SrLuAuSe3 [Cmcm] by ML-r2SCAN shifted to the HSE06 gap + spin-orbit coupling → predicted absorption onset energy minus bandgap 0.14 eV